# Estimates from a network trained on simulations for materials that may not exist

When monolayer HfS2 on Co(0001) is calculated with ML-r²SCAN+rVV10, the unrelaxed separation energy per unit area is 1.17 J/m2.
When orthorhombic CdCu$_{2}$GeSe$_{2}$S$_{2}$ (space group Fmm2, orthorhombic) is calculated with ML-r²SCAN, the direction-averaged coefficient of linear thermal expansion (CLTE) at room temperature is 9.3 10⁻⁶/K.
We ran ML-r²SCAN on hexagonal IrBa$_{4}$Cl$_{4}$O$_{16}$ (space group P6$_{3}$/mmc, hexagonal) and found that its direction-averaged coefficient of linear thermal expansion (CLTE) at room temperature is 18.2 10⁻⁶/K.
When an arsenic-site vacancy (V$_{As}$) in trigonal Be$_{2}$MgAs$_{2}$ (space group P$\bar{3}$m1, trigonal) (in the growth that favours it most) is calculated with ML-r²SCAN+rVV10 with HSE06 band edges (remark: further charges may be stable), the defect formation enthalpy with the Fermi energy at midgap is 2.38 eV.
We ran ML-HSE06 on AlGaFeCuTe2Se2 (space group Cm) and found that its estimated energy band gap is 1.50 eV.
We ran ML-r²SCAN+rVV10 on orthorhombic CuNi$_{2}$La$_{2}$ (space group Immm, orthorhombic) and found that its modulus of rigidity (G) is 16.0 GPa.
We ran ML-r²SCAN on amorphous niobium-germanium-antimony-selenium (5 at.% Nb, 3 at.% Ge, 9 at.% Sb and 83 at.% Se) (remark: a learned potential made the glass) and found that its static dielectric constant is 12.3.
When triclinic Y$_{3}$CeLi$_{3}$RbO$_{16}$ (space group P1, triclinic) is calculated with ML-r²SCAN, the ΔH$_{f}$ is -2.11 eV/atom.
When orthorhombic CuCo$_{2}$Ge$_{3}$ (space group Pnma, orthorhombic) is calculated with ML-r²SCAN, the modulus of rigidity (G) is 73 GPa.
When a substitutional zirconium impurity at the yttrium site (Zr$_{Y}$) in orthorhombic YSi$_{3}$N$_{5}$ (space group P2$_{1}$2$_{1}$2$_{1}$, orthorhombic) is calculated with ML-r²SCAN with HSE06 band edges (remark: further charges may be stable), the E(+/0) - E$_{VBM}$ is 3.33 eV.
When the ZnGa$_{2}$O$_{4}$(100) (Fd$\bar{3}$m)/NaBr(100) (Fm$\bar{3}$m) heterojunction is calculated with ML-r²SCAN+rVV10 with HSE06 band edges, the valence band offset E$_{v}$(film) − E$_{v}$(substrate) is -1.02 eV.
When tetragonal CdCa$_{15}$O$_{16}$ (space group P4/mmm, tetragonal) (at 300 K) is calculated with ML-r²SCAN, the isotope-pure lattice thermal conductivity (LTC) is 11.2 W/m·K.
We ran ML-r²SCAN on a dilute Sn solute in hexagonal La (space group P6$_{3}$/mmc, hexagonal) and found that its heat of solution ΔH$_{sol}$ from the pure element is -1.78 eV.
When InAs(100) with a Zr$_{2}$Si overlayer is calculated with ML-r²SCAN, the areal energy density of the interface is 0.00 J/m2.
When a substitutional lanthanum impurity at the calcium site (La$_{Ca}$) in triclinic Ca$_{2}$Te$_{3}$O$_{8}$ (space group P$\bar{1}$, triclinic) (in the growth that favours it most) is calculated with ML-r²SCAN with HSE06 band edges (remark: further charges may be stable), the defect formation enthalpy with the Fermi energy at midgap is 0.13 eV.
When high-pressure V$_{2}$O$_{9}$P$_{2}$ is calculated with ML-HSE06, the estimated energy band gap is 3.29 eV.
When Ca2SnTe3 (space group Immm) is calculated with ML-r²SCAN+rVV10, the modulus of rigidity (G) is 25.9 GPa.
We ran ML-r²SCAN on the (10$\bar{1}$) face of monoclinic Ni$_{3}$Ca$_{2}$Sr (space group C2/m, monoclinic) and found that its adsorption energy of CO calculated with the r²SCAN functional is -2.00 eV.
We ran ML-r²SCAN on the Pt(C) alloy at 900 K and found that its grain boundary segregation free energy is -0.31 eV.
When In$_{0.1875}$Ga$_{0.8125}$As/Hg$_{0.125}$Mg$_{0.875}$S$_{0.9375}$Te$_{0.0625}$, coherently strained to (001)-oriented GaAs is calculated with ML-HSE06 with spin–orbit coupling (remark: this method failed a lab check), the conduction band offset E$_{c}$(second layer) − E$_{c}$(first layer) is 0.25 eV.
We ran ML-r²SCAN+rVV10 on a-Nb$_{31}$Zr$_{2.7}$O$_{33.2}$N$_{33.2}$ (remark: a learned potential made the glass) and found that its E-modulus is 129 GPa.
When BP(100) (F$\bar{4}$3m) contacted by Au(111) (Fm$\bar{3}$m) is calculated with ML-r²SCAN+rVV10 with HSE06 band edges (remark: this method failed a lab check), the electron Schottky barrier is 1.27 eV.
We ran ML-r²SCAN+rVV10 on Pm-3m CsBr(110) on P-3m1 Ge2Sb2Te5(0001) (remark: this method failed a lab check) and found that its work of separation per unit area is 0.24 J/m2.
When SmW3CBrN8 (space group P21/m) is calculated with ML-r²SCAN, the electron band mass is 1.29 mₑ.